compound  space group  case  theory  remark  result
CsPaIrO6  Imma, no. 74  -  ML-r2SCAN meta-GGA  -  estimated energy gap 0.41 eV
TaP  P63/mmc  (10-11) surface  ML-r2SCAN meta-GGA  -  work function Φ 4.00 eV
(102)-oriented AsNb3O9 surface  P2_1, no. 4  -  ML-DFT (PBEsol)  -  VBM depth below vacuum 7.15 eV
BaFe2S3  Pm, no. 6  S(Ba), in the growth limit that most favours this defect  ML-r²SCAN+rVV10 with HSE06 band edges  further charges may be stable  formation energy with the Fermi level at midgap 1.48 eV
TlSmS2  R-3m, no. 166  neutral V(Sm), under samarium-rich conditions  ML-r²SCAN+rVV10  -  E_f 8.15 eV
TaVAl  Amm2, no. 38  neutral Vac(Al), under aluminum-rich conditions  ML-r2SCAN meta-GGA  -  E_f 3.18 eV
Ca2GdRuO6  C2/m  (10-1) surface  ML-r²SCAN+rVV10  -  surface formation energy 1.42 J/m^2
amorphous Ga17Sb18Te65  -  -  ML-r²SCAN+D3  a learned potential made the glass  estimated band gap excluding tail states 1.04 eV
Ca5In15Co6  Im-3m  -  ML-r2SCAN meta-GGA  -  estimated energy gap 0.00 eV
MgTiNiC2  I-4m2, no. 119  -  ML-r2SCAN meta-GGA  -  estimated energy gap 0.00 eV
ordered KBr0.25Cl0.75  Cmmm, no. 65  -  ML-r²SCAN+rVV10  -  estimated energy gap 5.40 eV
Pd  Fm-3m, no. 225  dilute Ge impurity  ML-r2SCAN meta-GGA  -  solution energy relative to the elemental solute -1.45 eV
PbMg16Mn7Te8Se16  Pm  (12-1) surface  ML-r2SCAN meta-GGA  -  surface formation energy 0.42 J/m^2
Y5RuAu2  Pbam, no. 55  -  ML-r2SCAN meta-GGA  -  modulus of rigidity 23.8 GPa
In0.875Ga0.125As/InP (substrate: In0.4375Al0.5625As(110))  -  -  ML-HSE06 + spin-orbit coupling  this method failed a lab check  valence band offset (In0.875Ga0.125As relative to InP) 0.60 eV
Sc2Au3In6  P-62m  -  ML-r2SCAN meta-GGA  -  plasma energy ħω_p 3.45 eV
SrBe2Si3Sb3As  P-1, no. 2  -  ML-r²SCAN+rVV10  -  mh* 0.303 m0
BaCa2InO4F  I4/mcm, no. 140  V(Ca), in the growth limit that most favours this defect  ML-r²SCAN with HSE06 band edges  further charges may be stable  formation energy with the Fermi level at midgap 0.83 eV
(201)-oriented TmSc3O6 surface  P2_1/m, no. 11  from the bulk band edges  ML-r²SCAN+rVV10  4f levels left out  VBM depth below vacuum 6.76 eV
BaScSbO  Pmc2_1, no. 26  -  ML-r2SCAN meta-GGA  -  CBM effective mass 0.69 m0
Sc10Sn6Hg3Bi6As3  I4mm  -  ML-r2SCAN meta-GGA  -  plasma energy ħω_p 3.28 eV
Ta2MnCdS2O6  C2/c, no. 15  -  ML-r²SCAN+U  -  estimated energy gap 1.40 eV
(100)-oriented SmAg2Ir surface  Pnma, no. 62  -  ML-r2SCAN meta-GGA  -  work function Φ 3.28 eV
CaNbV2Mo5N9  Cmcm, no. 63  -  ML-r2SCAN meta-GGA  -  bulk modulus B0 282 GPa
(100)-oriented Mo2Tc surface  I4/mmm, no. 139  -  ML-r²SCAN+rVV10  -  work function Φ 3.96 eV
PdLi47Ge6  P-6  (10-11) surface  ML-r2SCAN meta-GGA  -  surface formation energy 0.57 J/m^2
Mg2ZnSeS2  Cmc2_1, no. 36  F(S), in the growth limit that most favours this defect  ML-r²SCAN with HSE06 band edges  further charges may be stable  formation energy with the Fermi level at midgap 1.01 eV
Os7H5Br5OGe  P-1, no. 2  -  ML-r²SCAN+rVV10  -  CBM effective mass 2.69 m0
AlAs/GaAs0.375P0.5625Sb0.0625 (substrate: GaAs(001))  -  -  ML-HSE06 + spin-orbit coupling  this method failed a lab check  valence band offset (AlAs relative to GaAs0.375P0.5625Sb0.0625) -0.52 eV
Tl3TaO4  I-4, no. 82  -  ML-r²SCAN and r²SCAN+rVV10  -  ε(0) 14.5
(21-34)-oriented ordered CaSe0.5Te0.5 surface  R-3m, no. 166  from the bulk band edges  ML-r²SCAN+rVV10  -  VBM depth below vacuum 4.82 eV
tetragonal TaO2(100)/monoclinic In2Si2O7(110) interface  -  -  ML-r²SCAN+rVV10 with HSE06 band edges  this method failed a lab check  φBn 0.30 eV